Estimates, from a fitted model

Columns: ML-estimated heat of formation [eV/atom]; ML-estimated rigidity modulus [GPa]; ML-estimated α_L [10⁻⁶/K]; ML-estimated melting point [K]
TbKSe2 = -2.00 24.4 16.3 1700
Na3GaF6 = -3.06 25.7 26.4 1200
Ag2NaGaF6 = -2.24 21.8 23.5 890
CSN2F4 = -0.74 3.89 36.6 210
Zn0.12Mn0.88Ga2S4 = -0.96 24.9 7.9 1400
Sr7Zn2N6 = -0.69 33.1 13.9 1500
GdYbO3 = -3.77 71 8.4 2500
Cr3Ni4 [I4/mmm] = 0.00 93 12.0 1500
Ti0.8Cl0.2H1.5 = -0.62 46.2 15.6 1200
TbIS = -2.07 14.0 16.7 1700
AlBrO = -2.54 27.1 16.9 1100
As3Co4 = -0.26 68 12.3 1300
KNi = 0.16 6.3 34.0 710
Ba3Na2Ge3N2O3 = -1.48 30.5 14.3 1300
CsBiO2 = -1.44 11.6 24.3 1000
Cs4CdCl6 = -2.08 7.3 34.6 870